C20H10La2O18 [P-1] by ML-r2SCAN -> F_vib(50 K) 164.5 meV per atom
AlZnIr3S3O18 [P31m] by ML-r2SCAN -> energy offset of the next same-spin conduction band 0.02 eV
W6FeAl2 [P-62m] by ML-r2SCAN -> spin polarization ratio at the Fermi energy (absolute value) 1.0 %
TaNiNb2 [Amm2] by ML-r2SCAN -> ε_2^inter(1 eV) 58
YZnCd8InSe6S5 [C2/c] by ML-r2SCAN -> F_vib(50 K) 23.9 meV per atom
AgIr2Ga2 [P-62m] by ML-r2SCAN -> electrical resistivity times electron MFP 13.3 ×10⁻¹⁶ Ω m²
Y2ZrIn2Ir2 [P-6] by ML-r2SCAN -> E 100 GPa
Sc4Al2C [Fd-3m] by ML-r2SCAN -> ε_2^inter(3 eV) 12.5
YNb2 [I4/mmm] by ML-r2SCAN -> visible transmittance T_vis at a film thickness of 10 nm 21.2 %
Pm-3m BaZrO3(110) on P63mc BeO(11-20) by ML-r²SCAN+rVV10 with HSE06 band edges -> barrier height for electrons going from BeO to BaZrO3 -4.32 eV
SrCoGe [Pnma] by ML-r2SCAN -> ρλ product along the least favorable axis 80 ×10⁻¹⁶ Ω m²
ZnPtIn4 [Cmcm] by ML-r2SCAN -> ρλ product along the best axis 12.8 ×10⁻¹⁶ Ω m²